Machine-learning estimates for real and hypothetical materials:

formula	space group	case	theory	remark	result
zinc beryllium selenide Zn3BeSe4	P-43m, no. 215	substitutional Fe on the Zn site	an ML model of the study of a defect (r2SCAN, against HSE06's band edges)	further charges may be stable	defect formation energy E_f (E_F at midgap, most favorable chemical potentials) 0.30 eV
KSc2AgO4	P-3m1	(01-13) surface	ML-r²SCAN	-	E_surf 0.88 J/m²
InAs/Ga0.1875Al0.8125As, coherently strained to (001)-oriented GaAs0.5Sb0.5	-	-	ML-HSE06 + spin-orbit coupling	this method failed a lab check	valence band discontinuity ΔE_v (positive if higher in the first layer) 0.43 eV
Mg2CdS3	Imm2	(010) surface	ML-r²SCAN	-	valence band maximum below the vacuum level 6.73 eV
LiCaIn4	P21/c	-	ML-r2SCAN+rVV10	-	bulk modulus B 41.0 GPa
sodium nickel bromide Na2Ni3Br8	R-3m, no. 166	-	ML-HSE06	-	predicted band gap 3.47 eV
sodium strontium cobalt oxide NaSr3CoO6	R-3c, no. 167	-	ML-HSE06	-	predicted band gap 1.81 eV
HgCN2	R-3m, no. 166	C and N on each other's sites, charge: 0	ML-r²SCAN	-	antisite pair formation energy (nearby sites) 2.75 eV
sodium bismuth plutonium sulfide Na3BiPu2S6	C2/m, no. 12	-	ML-GW (G₀W₀@HSE06)	-	predicted band gap 2.69 eV
yttrium lutetium nitride YLu2N3	P-3m1, no. 164	substitutional Zr on the Lu site	ML-HSE06	further charges may be stable	acceptor ionization energy (0/−) 1.47 eV
AuTc/a-Al2O3 gate stack, interfacial oxygen 2 nm⁻²	-	-	ML-r²SCAN	a learned potential made the glass	W_sep (unrelaxed) 1.44 J/m²
intermetallic Ti9In2Ga	P4/mmm, no. 123	-	ML-r²SCAN	-	modulus of elasticity in shear 62 GPa
gadolinium cobalt boride Gd2Co7B3	P21, no. 4	Gd and Co on each other's sites, charge: 0	ML-r²SCAN	-	antisite pair formation energy (nearby sites) 3.18 eV
Ca6Au2P	P21/c	-	ML-r²SCAN	-	predicted band gap 0.00 eV
CdZn4Te5	P3m1	-	ML-r²SCAN	-	E_form -0.55 eV/atom
Cr7InSeS10	P21/c, no. 14	substitutional F on the Se site, Δμ at the growth limit of lowest defect ΔH_f	ML-r2SCAN+rVV10 with HSE06 band edges	further charges may be stable	defect formation energy E^f for a mid-gap Fermi level 0.97 eV
BaSc2Al3Zn3Cu3	R3m, no. 160	-	ML-r²SCAN	-	Drude plasma frequency 3.47 eV
Pt(001) on Si2N2O(010) (sinoite structure)	-	-	ML-r2SCAN+rVV10 with HSE06 band edges	-	φ_Bn 4.64 eV
Nb(111)/CuBSe2(101) Schottky contact	-	-	ML-r2SCAN+rVV10 with HSE06 band edges	this method failed a lab check	φ_Bn 1.44 eV
Ca2AlSiSe4	P-3m1, no. 164	neutral missing Se atom, μ_Se at the Se-rich limit	ML-HSE06	-	formation enthalpy 3.28 eV
indium tin selenide In4SnSe4	Pa-3, no. 205	substitutional Cl on the Se site	ML-r2SCAN with HSE06 band edges	further charges may be stable	trap level E_t − E_v (+/0) 1.49 eV
sodium zinc phosphide NaZnP	P21/c, no. 14	(011) surface plane, from the bulk band edges	ML-r²SCAN	-	valence band maximum below the vacuum level 3.42 eV
stannite Cu2CdSnTe4	-	substitutional B on the Sn site	ML-r2SCAN+rVV10 with HSE06 band edges	further charges may be stable	acceptor ionization energy (0/−) 0.02 eV
Ba2ZnHfTe5	Cmc21	(110) surface, from the bulk band edges	ML-HSE06	-	valence band maximum below the vacuum level 5.07 eV
Ba2OTe(001)/Ag2ZnSiS4(010) junction	-	-	ML-r2SCAN+rVV10	this method failed a lab check	work of interfacial separation 0.44 J/m²
Y2O3-ZrO2-La2O3 glass (31.3 mol% Y2O3 and 21.4 mol% La2O3, balance ZrO2)	-	-	ML-r2SCAN with HSE06's shift	a learned potential made the glass; this method failed a lab check	predicted Tauc optical gap 5.24 eV
niobium vanadium ruthenium antimonide NbVRu2Sb2	P21, no. 4	(100) surface plane	ML-r²SCAN	-	valence band maximum below the vacuum level 4.10 eV
amorphous Nb50Fe28Ti22 oxide	-	-	ML-r2SCAN+rVV10	a learned potential made the glass	modulus of elasticity 85 GPa
Y(0001) on Sr-ended SrHfO3(101) (orthorhombic perovskite structure)	-	-	ML-r2SCAN+rVV10	this method failed a lab check	work of separation (WoS) 1.40 J/m²
As65Ge18Sb17 glass	-	-	ML-r2SCAN+rVV10	a learned potential made the glass	dens. 5.19 g/cm^3
V3Cr2Ga	P4/mmm	-	ML-r²SCAN	-	predicted band gap 0.00 eV
TaS2 on GaN(0001)	-	-	ML-r²SCAN	-	γ_int 0.82 J/m²